Estimates, from a fitted model

# ML-estimated atomic volume [Å³]; ML-estimated Debye temperature [kelvin]; ML-estimated bulk modulus [GPa]; ML-estimated thermal conductivity κ [W/(m K)]
HoMn6Sn4Ge2 17.01 329 78 6.6
H9Ir4Pb2I2NO2 14.74 171 37.8 1.26
Ba2Nb12Sb7 21.8 259 95 5.8
Cd3H2SiSO8 11.69 336 72 1.58
ZnH8C4Cl2O2 11.27 273 13.8 1.65
BeAl3SiBO9 10.59 807 167 5.6
orthorhombic ZnH8S2Cl2O8 (space group No. 19) 11.59 298 19.3 1.12
YErS3 22.6 295 78 1.59
Co3Bi2Se2 18.86 205 71 1.22
YCoCu3 14.83 296 107 22.2
K7Nd2CaB15O30 13.64 389 39.1 2.10
Ta11Fe0.4Ni1.6Se8 19.23 228 101 2.33
Ce0.8La0.2O1.97 13.70 441 190 7.0
Ba7Br2F12 20.4 262 54 2.06
BiPS 24.4 193 38.7 1.58
Sr6Na2Mn2Ir2O17 12.69 378 110 1.85
Nd7Sb3O18 14.07 433 151 2.20
CuH8C4S2O12Cl6 13.52 257 15.2 1.96
Rb12LiMg4Sb7 41.5 143 15.1 0.74
Ag1.88Cl6Na0.12Re 23.6 149 25.8 0.59
TiIO 21.5 222 34.8 2.88
Rb2TcClO2F5 18.89 162 13.8 0.78
Nd2Hf2SiC 21.6 266 93 4.35
PdBr2C6N4Cl4F8 17.77 162 8.9 1.55